Rough figures, taken from calculations and perturbed at random

When Li on Ga's site next to Ti on Ga's site in beta-Ga2O3 in C2/m is calculated with approximate HSE06, the pairing energy ((Li_Ga-Ti_Ga)^• from Li_Ga^× + Ti_Ga^•, > 0 is attractive) is 0.44 eV.
When Y on Zr's site next to a vacancy of O in HfZrO4 in Pc (an ordered alloy) is calculated with approximate HSE06, the pairing energy ((Y_Zr-V_O)^• from Y_Zr′ + V_O^••, > 0 is attractive) is 1.04 eV.
We ran approximate HSE06 on Sb on Ge's site next to a vacancy of Ge in rutile GeO2 in P42/mnm (remark: the host may rearrange around Sb_Ge–v_Ge(0); v_Ge(0) can rearrange into a lower defect; the host may rearrange around v_Ge(0); v_Ge can rearrange into a lower defect) and found that its pairing energy (neutral pair from neutral constituents, > 0 is attractive) is 2.78 eV.
When the P_C–S_C center in diamond (C) is calculated with approximate HSE06, the pairing energy (neutral pair from neutral constituents, > 0 is attractive) is 0.65 eV.